Estimates, from a fitted model

For each compound: ML-estimated thermal conductivity [W/(m K)]; ML-estimated atomic volume Ω [Å³]; ML-estimated bulk modulus K [GPa]
MgSbSe0.3S0.7: 1.7 24.5 42
AlOs0.95As0.05: 40 13.59 250
TmCuSeO: 2.0 16.06 100
TeC4O4: 2.9 15.30 12
Se0.96Ir0.04: 1.4 27.0 17
CdFCaFeS3: 1.7 20.3 59
Gd2.9Pb0.1Fe5O12: 4.1 12.12 160
KInS2O6: 2.0 15.31 27
Si3N3.69Al0.02O0.22: 34 11.05 230
GdTa3O9: 2.3 12.29 170
NbCoP [Pnma]: 12 12.75 220
InSbTe3: 0.52 31.4 33
Na3PO4 (trisodium phosphate): 2.5 12.43 55
Gd3Co5O12 [Ia-3d, #230]: 6.1 11.13 180
Zr3Co6Rh8: 18 14.16 210
Zn3Se4Pd: 2.9 22.2 60
Tb4GaAsS9: 0.9 21.5 68
Bi2CaSr2: 1.2 37.6 31
CdSiN2: 14 11.79 180
Sr2MgZn2As2O2: 2.0 17.92 68
CoF: 12 11.43 110
Cr1.32CuS4Sn0.68: 1.4 18.24 80
KBiTe2: 0.78 36.3 28
V2SnO7: 5.4 16.28 50